Neural-network predictions for materials that may not exist:

We ran ML-GGA-PBEsol on the (112) face of Zr3TiTe2 in P4mm and found that its E_surf is 1.12 J/m^2.